1. Tl3PmSe3 [I4/mmm]: ML-DFT-HSE06 (remark: 4f levels left out) predicted band gap 0.97 eV
2. amorphous SiO2–HfO2 dielectric stack incorporating a layer of Al–Na–O with cation fractions of 75% Al and 25% Na: ML-DFT-r2SCAN (remark: a learned potential made the glass; this method failed a lab check; the HfO2 is largely crystalline) threshold shift -0.460 V
3. Ag3Sb on 4H-SiC(000-1): ML-r2SCAN with HSE06 band edges (remark: this method failed a lab check) electron barrier 2.66 eV
4. Mo(110) on a LiYF4(101) substrate: ML-r2SCAN+rVV10 with HSE06 band edges electron barrier 3.72 eV